These calculated values have been blurred a little, so none is exact.

For reference, the approximate r2SCAN (VASP, relaxed) n-SBH change for boron replacing silicon at site 7, surrounded by 4 Ti, 2 Ge and 2 Si, in an amorphous Ti0.33(Si,Ge)0.67 film contacting Si0.5Ge0.5 (sample 4) is -0.1 eV.
Entry for a-Ni0.50Si0.50/Si interface model 4 with Al_Si in plane 2 (site 3, 4 Si in the first shell): approximate r2SCAN (Ansatz, on VASP's structure, k points: 4) n-SBH change = about 0.16 eV.
Our approximate r2SCAN (Ansatz, on VASP's structure) estimate of the n-SBH change for P in a void of the film (site 3, with 4 Ti and 4 Si as neighbours) at a contact of amorphous Ti0.50Si0.50 on Si, sample 17 is about -0.12 eV.
The approximate HSE06 (VASP, unrelaxed) data give the n-SBH change for the Al-for-Ge substitution at site 4 in plane 1 of the a-Ti0.50(Si,Ge)0.50-on-Si0.5Ge0.5 contact (coordination 3 Ti + 2 Ge + 1 Si, sample 9) as about 0.30 eV.
Here the n-SBH change for substitutional Sb on Si site 1 (3 Ge and 1 Si neighbours) in plane 5 of the a-Ti0.50(Si,Ge)0.50/Si0.5Ge0.5 contact (wide sample 3) is given by approximate r2SCAN (VASP, relaxed, k points: 3, spin orbit: False) as -0.51 eV.
Method: approximate r2SCAN (Ansatz, unrelaxed); property: n-SBH change; structure: the gallium dopant replacing silicon at film site 7, next to 7 Ti and 1 Si atoms, in sample 15 of an amorphous Ti0.50Si0.50 contact to silicon; value: 0.07 eV.
Entry for the Si0.5Ge0.5/amorphous Ti0.33(Si,Ge)0.67 interface (sample 4) with Se in place of Si at site 1 of layer 3 (neighboring atoms: 3 Ge and 1 Si): approximate r2SCAN (VASP, relaxed) n-SBH change = -0.48 eV.
Question: For the Si0.5Ge0.5/amorphous Ti0.50(Si,Ge)0.50 interface (sample 3) with Ga in place of Si at site 1 of layer 3 (neighboring atoms: 2 Ge and 2 Si), what is the n-SBH change in approximate HSE06 + spin-orbit coupling? Answer: 0.18 eV.
The approximate HSE06 + spin-orbit coupling value of the n-SBH change for an amorphous Ti0.33(Si,Ge)0.67 contact on Si0.5Ge0.5 (sample 3) with In in place of the plane-1 Si atom at site 2 (adjacent to 1 Ti, 3 Ge and 1 Si) is 0.43 eV.
If approximate r2SCAN (VASP, relaxed, spin orbit: False) is used for sample 7 of the contact of amorphous Ti0.50(Si,Ge)0.50 on Si0.5Ge0.5 with Ge replaced by In at plane 1, site 3 (2 Ge and 2 Si neighbours), the resulting n-SBH change is 0.40 eV.
The approximate r2SCAN (VASP, relaxed) number for the n-SBH change of interstitial Sn in the amorphous film of an a-Ti0.50Si0.50/Si contact (site 1, 1 Ti and 8 Si neighbors, sample 1) is -0.1 eV.
Entry for the arsenic dopant replacing silicon at film site 3, next to 3 Y and 3 Si atoms, in sample 4 of an amorphous Y0.33Si0.67 contact to silicon: approximate HSE06 + spin-orbit coupling n-SBH change = 0.25 eV.
Result for B for Si in plane 4 (site 1, with 4 Si as neighbours) at a contact of amorphous Ti0.50Si0.50 on Si, sample 26, approximate HSE06 (VASP, unrelaxed, k points: 2) level, n-SBH change: 0.8 eV.
